Surrogate-model predictions

R3c BiFeO3(11-20) on Pnma SrZrO3(001) | ML-r2SCAN+rVV10 | work of separation: 2.54 J/m2
cubic NbC(100) on hexagonal Dy(0001) | ML-r2SCAN+rVV10 | work of separation: 2.87 J/m2
hexagonal YB<sub>2</sub>(10-11) on β-Mn-type Mo<sub>3</sub>Al<sub>2</sub>C(110) | ML-r2SCAN+rVV10 | work of separation: 3.92 J/m2
Fd3̄m Gd₂Ti₂O₇ (100)/I222 Ag₂BaSnSe₄ (001) stack | ML-r2SCAN+rVV10 | work of separation: 0.92 J/m2